These calculated values have been blurred a little, so none is exact

{"compound": "cubic Sc2O3", "system": "empty Sc lattice site and the H_i defect on neighbouring sites", "method": "approximate HSE06", "-2/-4 level, VBM-referenced [eV]": 4.83}
{"compound": "4H-SiC", "system": "vacant Si site adjacent to a single Ti atom replacing Si", "method": "approximate HSE06", "remark": "Ti_Si–v_Si(-4) may not be converged; Ti_Si–v_Si can rearrange into a lower defect", "-3/-4 level relative to the VBM [eV]": 2.75}
{"compound": "zinc-blende AlAs", "space_group": "F-43m", "system": "Be_Al substitution next to a vacancy on the arsenic site", "method": "approximate HSE06", "0/-1 level, VBM-referenced [eV]": 2.5}
{"compound": "wurtzite ZnO", "system": "F on the O sublattice and Cu substituting for Zn side by side", "method": "approximate HSE06", "(+1/0) level measured from the valence band maximum [eV]": 2.22}
{"compound": "α-Al2O3", "space_group": "R-3c", "system": "N substituting for O and the Mg-on-Al substitution on neighbouring sites", "method": "approximate HSE06", "location of ε(0/-1) above the valence band edge [eV]": 1.34}
{"compound": "h-BN", "space_group": "P63/mmc", "system": "nearest-neighbor pair of an extra, interstitial hydrogen atom and boron in place of one nitrogen atom", "method": "approximate HSE06", "remark": "B_N–H_i(-3) may not be converged; at or just beyond a band edge in HSE06", "transition level for -1/-3 relative to the VBM [eV]": 5.96}
{"compound": "monoclinic HfO2", "space_group": "P21/c", "system": "complex of sulfur substituting for oxygen and interstitial copper", "method": "approximate HSE06", "remark": "a level of S_O–Cu_i may be missing", "transition level above valence band (+4/+2) [eV]": 1.31}
{"compound": "wurtzite GaN", "space_group": "P63mc", "system": "As_N substitutional defect as a nearest neighbour of O on the N sublattice", "method": "approximate HSE06", "+2/+1 level, VBM-referenced [eV]": 0.16}
{"compound": "bulk 2H-WS2", "system": "carbon substituting for sulfur next to niobium substituting for tungsten", "method": "approximate HSE06", "energy of the -1/-2 transition above the valence band top [eV]": 1.12}
{"compound": "monoclinic ZrO2", "space_group": "P21/c", "system": "C_O-Nb_Zr complex", "method": "approximate HSE06", "-1/-2 charge-state transition energy above the VBM [eV]": 5.67}
{"compound": "zinc-blende InP", "system": "complex of a Zn atom occupying an In site and a vacant P site", "method": "approximate HSE06", "transition level above valence band (+2/0) [eV]": 0.59}
{"compound": "rhombohedral LaAlO3", "space_group": "R-3c", "system": "V_La vacancy beside a N atom occupying an O site", "method": "approximate HSE06", "transition level above valence band (-3/-4) [eV]": 2.87}
{"compound": "wurtzite AlN", "system": "nearest-neighbor pair of Zn on the Al site and substitutional Hf on the Al sublattice", "method": "approximate HSE06", "ε(0/-1) above the valence band maximum [eV]": 5.76}
{"compound": "β-Ga2O3", "space_group": "C2/m", "system": "nearest-neighbour configuration of one Li atom in place of a host Ga atom and one Li atom in place of a host Ga atom", "method": "approximate HSE06", "-1/-3 ionization level above the VBM [eV]": 2.29}
{"compound": "rutile SnO2", "space_group": "P42/mnm", "system": "Nb_Sn-V_O pair", "method": "approximate HSE06", "transition level above valence band (+3/+1) [eV]": 2.25}
{"compound": "HfZrO4", "space_group": "Pc", "system": "Ga_Hf-Ti_Hf complex, an ordered alloy", "method": "approximate HSE06", "transition level above valence band (-2/-3) [eV]": 5.39}
{"compound": "ZrSiO4", "space_group": "I41/amd", "system": "P-on-Si substitution immediately neighbouring the P-on-Si substitution", "method": "approximate HSE06", "ε(+2/0) − E_V [eV]": 5.81}
{"compound": "c-Si", "system": "nearest-neighbour configuration of the B_Si substitutional defect and Te at a site normally held by Si", "method": "approximate HSE06", "location of ε(+1/0) above the valence band edge [eV]": 1.21}
{"compound": "hafnon, HfSiO4", "system": "N substituting for O as a nearest neighbour of a single O vacancy", "method": "approximate HSE06", "transition level above valence band (+1/-1) [eV]": 3.48}
{"compound": "hexagonal La2O3", "system": "missing La atom beside a Sr_La substitution", "method": "approximate HSE06", "remark": "the host may rearrange around Sr_La–v_La(-2)", "ε(-2/-4) referenced to the valence band edge [eV]": 1.52}
{"compound": "diamond", "system": "C vacancy beside O on the C site", "method": "approximate HSE06", "(+1/0) level measured from the valence band maximum [eV]": 1.53}
{"compound": "zinc-blende GaAs", "system": "complex of O in place of one As atom and a vacancy on the Ga site", "method": "approximate HSE06", "transition level above valence band (0/-1) [eV]": -0.23}
{"compound": "C-type Y2O3", "system": "Ge-on-Y substitution immediately neighbouring one Al atom in place of a host Y atom", "method": "approximate HSE06", "remark": "the host may rearrange around Al_Y–Ge_Y(+3)", "(+3/+2) level measured from the valence band maximum [eV]": 0.46}
{"compound": "zinc-blende ZnS", "system": "vacant S site as a nearest neighbour of a vacancy on the S sublattice", "method": "approximate HSE06", "E(0/-2) − E_VBM [eV]": 3.31}
{"compound": "α-quartz GeO2", "space_group": "P3121", "system": "Al on Ge's site next to Si on Ge's site", "method": "approximate HSE06", "transition level for +1/0 relative to the VBM [eV]": 0.18}
{"compound": "beta-Si3N4", "system": "nearest-neighbour configuration of Al on the Si sublattice and one H atom in an interstitial position", "method": "approximate HSE06", "0/-2 charge-state transition energy above the VBM [eV]": 4.32}
{"compound": "diamond-cubic Ge", "system": "Ga on Ge's site next to a vacancy of Ge", "method": "approximate HSE06", "transition level for -2/-3 relative to the VBM [eV]": 0.38}
{"compound": "bulk 2H-WSe2", "system": "complex of a single O atom replacing Se and N substituting for Se at nearest-neighbour separation", "method": "approximate HSE06", "thermodynamic 0/-1 level above the valence band [eV]": 0.23}
{"compound": "bulk 2H-MoS2", "system": "carbon replacing a sulfur atom next to a sulfur vacancy", "method": "approximate HSE06", "transition level above valence band (-1/-2) [eV]": 1.61}
{"compound": "rock-salt MgO", "system": "substitutional N on the O site with Ti at a site normally held by Mg as its nearest neighbour", "method": "approximate HSE06", "(+1/0) level measured from the valence band maximum [eV]": 4.33}